Machine-learning estimates for real and hypothetical materials (not calculations):

Q: What does ML-DFT-PBEsol give for trigonal Sc3Ge2O3 (P312)?
A: The estimated band gap is 0.00 eV.

Task: estimate the ML-DFT-r2SCAN result for rhombohedral Mo3Gd2Ca6O18 (R-3).
Answer: estimated band gap 2.57 eV

Task: estimate the ML-DFT-r2SCAN result for Y3Al4Si6 (P-3m1).
Answer: estimated band gap 0.00 eV

Q: What does ML-DFT-r2SCAN give for tetragonal AuMoV14 (P4/mmm)?
A: The estimated band gap is 0.00 eV.

Q: What does ML-DFT-r2SCAN give for hexagonal MoSiC2 (P63mc)?
A: The estimated band gap is 0.00 eV.

Q: What does ML-r2SCAN+U give for rhombohedral TeP2WO11 (R-3m)?
A: The estimated band gap is 1.61 eV.

Task: estimate the ML-r2SCAN+rVV10 result for monoclinic HfBa2S5 (P2).
Answer: estimated band gap 0.94 eV

Q: What does ML-r2SCAN+rVV10 give for PrAuO2 (R-3m) (remark: 4f levels left out)?
A: The estimated band gap is 2.81 eV.